LuScMo2N6 in Amm2 by ML-r²SCAN -> ε(0) 23.1
Mn2Br3Cl in C2/m by ML-r²SCAN+U+rVV10 and HSE06 -> ε(0) 7.0
Li4BeGeSb2S8 in P1 by ML-HSEsol -> ε(0) 12.5
Mg3FeCo2Sb12O24 in Cm by ML-r²SCAN+U and HSE06 -> ε(0) 14.8
Nd2NiPtO6 in P21/c by ML-r²SCAN+U and HSE06 -> ε(0) 15.3
CaAl₂O₄ in P4₂/nmc by ML-r²SCAN and HSE06 -> ε(0) 10.9
Ga₂GeSe₆ in C2/c by ML-r²SCAN and r²SCAN+rVV10 -> ε(0) 10.4
NbIn₆SbO₁₂ in P6₃mc by ML-r²SCAN -> ε(0) 22.7
CsAu(SO₄)₂ in P1̄ by ML-r²SCAN -> ε(0) 5.79
C10H16GaO10 in P-1 by ML-r²SCAN+U+rVV10 and HSE06 -> ε(0) 4.29
Ra₂CaC₆O₆N₆ in R3̄ by ML-r²SCAN -> ε(0) 7.8
Li₂CrGaS₄ in I4̄ by ML-r²SCAN -> ε(0) 7.9
barite-type BaSeO₄ by ML-r²SCAN and HSE06 -> ε(0) 10.5
Sr2SnAsF3 in P3m1 by ML-r²SCAN -> ε(0) 16.8
Ni₂V(PO₄)₂·2H₂O in P1̄ by ML-r²SCAN+U and HSE06 -> ε(0) 7.1
MnAsS₂Br in C2/m by ML-r²SCAN+rVV10 and PBEsol+U -> ε(0) 22.0